Learned estimates of DFT results.

Calculations on neutral V_O in Fr2SiO3 (space group Cmc21, No. 36) (O-rich) with ML-HSEsol yield a ΔE_f of 5.45 eV. With ML-r²SCAN, we obtain for CdAg4Si2S7 (space group Cc, No. 9) an electronic part of the relative permittivity at the r²SCAN level of 5.93. With ML-r2SCAN+rVV10, we obtain for SnZn2SiAs4 (space group I-42m, No. 121) (remark: without LO-TO splitting) a highest-frequency Γ mode without LO–TO splitting of 397 cm^-1. With ML-r2SCAN+rVV10, we obtain for a single Te ↔ Zn site swap in Zn8TeSe2S5 (space group P1, No. 1) (charge: 0) a formation energy of a pair of neighbouring anti-site defects of 5.45 eV. With ML-r2SCAN with hybrid band edges, we obtain for the a-Si0.9Zn0.1O1.9/WSe2 monolayer heterojunction (remark: a learned potential made the glass; this method failed a lab check) an electron tunneling barrier of 1.81 eV. Calculations on Pm-3m NdCd(100) on P21/m HfS3(001) with ML-r2SCAN+rVV10 (remark: this method failed a lab check) yield a separation work of 3.06 J/m². Calculations on a crystalline Hf3TaN4 gate on a-Al2O3, interfacial oxygen 4.5 nm⁻² with ML-r²SCAN (remark: a learned potential made the glass; this method failed a lab check) yield an effective work function of the metal on the dielectric of 4.22 eV. Calculations on Ga2Zn6Be6Te9Se6 (space group C2/c, No. 15) with ML-DD-RSH-CAM with spin-orbit coupling yield an estimated band gap of 2.32 eV. Calculations on Nb6Y20CaC27 (space group Fm-3m, No. 225) with ML-r²SCAN yield an elastic shear modulus of 102 GPa. With ML-r2SCAN+rVV10 with HSE06 band edges, we obtain for Co(0001)/rock salt-structured ScN(001) a barrier height Φ_Bn of -0.22 eV. With ML-r²SCAN, we obtain for RhPb2 on a Ga2AsP(001) substrate an interface energy of 0.67 J/m². Calculations on glassy 35.3Y2O3–52.9CaO–11.8La2O3 (mol%) with ML-r2SCAN+rVV10 (remark: a learned potential made the glass) yield an energy of formation of -3.51 eV per atom.